# Approximate values from a learned model

| compound | theory | remark | result |
|---|---|---|---|
| V2AlC/N-terminated diamond(001) stack | ML-r2SCAN with HSE06 band edges | this method failed a lab check | electron Schottky barrier 3.4 eV |
| IrTe2/Ge(110) stack | ML-DFT (r2SCAN) | - | interfacial energy 0.5 J/m² |